Task: estimate the ML-r²SCAN+rVV10 result for amorphous Si93Ta7 oxynitride with 90% N (remark: a learned potential made the glass).
Answer: mean bond length 1.773 Å

Task: estimate the ML-r²SCAN+rVV10 result for non-crystalline Nb12.1Ta11.2Ga4.2Zr2.7O69.8 (remark: a learned potential made the glass).
Answer: mean bond length 1.967 Å

Task: estimate the ML-r²SCAN+rVV10 result for non-crystalline Si14.8In14.1Ca10.2O60.9 (remark: a learned potential made the glass).
Answer: mean bond length 2.072 Å

Task: estimate the ML-r²SCAN+rVV10 result for non-crystalline Hf24.3Y5.6Al5.3O64.9 (remark: a learned potential made the glass).
Answer: mean bond length 2.109 Å

Q: What does ML-r²SCAN+rVV10 give for a-Ta0.63La0.37O2.13 (remark: a learned potential made the glass)?
A: The mean bond length is 2.210 Å.

Q: What does ML-r²SCAN+rVV10 give for non-crystalline arsenic-antimony-tellurium (8 at.% As, 41 at.% Sb and 51 at.% Te) (remark: a learned potential made the glass)?
A: The mean bond length is 2.863 Å.

Q: What does ML-r²SCAN+rVV10 give for amorphous Si97Y3 oxynitride with 86% N (remark: a learned potential made the glass)?
A: The mean bond length is 1.758 Å.

Task: estimate the ML-r²SCAN+rVV10 result for non-crystalline Al30Si12.8O30.3N26.9 (remark: a learned potential made the glass).
Answer: mean bond length 1.806 Å

Q: What does ML-r²SCAN+rVV10 give for non-crystalline Hf23.3Al9.6Mg7.2O43.1N16.8 (remark: a learned potential made the glass)?
A: The mean bond length is 2.053 Å.

Q: What does ML-r²SCAN+rVV10 give for amorphous Sr62Hf24Si14 oxynitride with 31% N (remark: a learned potential made the glass)?
A: The mean bond length is 2.383 Å.

Q: What does ML-r²SCAN+rVV10 give for amorphous Ga62Zn21W17 oxide (remark: a learned potential made the glass)?
A: The mean bond length is 1.892 Å.

Task: estimate the ML-r²SCAN+rVV10 result for amorphous Ge53Cu40Zn7 oxide (remark: a learned potential made the glass).
Answer: mean bond length 1.896 Å

Task: estimate the ML-r²SCAN+rVV10 result for amorphous Sn78S22 oxide (remark: a learned potential made the glass).
Answer: mean bond length 1.982 Å

Q: What does ML-r²SCAN+rVV10 give for non-crystalline Al14.2Zr13.8Ta6.6O65.4 (remark: a learned potential made the glass)?
A: The mean bond length is 1.995 Å.

Q: What does ML-r²SCAN+rVV10 give for non-crystalline Pb33.1La13.5O53.4 (remark: a learned potential made the glass)?
A: The mean bond length is 2.350 Å.

Task: estimate the ML-r²SCAN+rVV10 result for non-crystalline Al15.4Ti14Si6.5O64.1 (remark: a learned potential made the glass).
Answer: mean bond length 1.832 Å